Estimated by a model fitted to DFT

Pd-terminated PdCoO₂ (0001)/CuAu (101) interface
functional: estimated r2SCAN+rVV10
remark: this method has passed no lab check, and failed one on pairs that react
work of separation: 3.7 J/m²

I4/mmm Gd₂BiO₂ (101)/P6/mmm BaAg₅ (112̄1) stack
functional: estimated r2SCAN+rVV10
work of separation: 1.1 J/m²

P2₁/m HfTe₃ (001)/Pm3̄n W (110) stack
functional: estimated r2SCAN+rVV10
work of separation: 2.3 J/m²

I4/mcm V₅Si₃ (100)/P6̄m2 TaN (101̄0) stack
functional: estimated r2SCAN+rVV10
work of separation: 3.7 J/m²